Q: What does ML-r2SCAN give for the (01-1) surface of Li8Te2O9 (P-1) (from the bulk band edges)?
A: The ionization potential is 5.39 eV.

Q: What does ML-r2SCAN give for GaCuZr (0001) (P6$_{3}$/mmc)?
A: The surface energy is 1.79 J/m².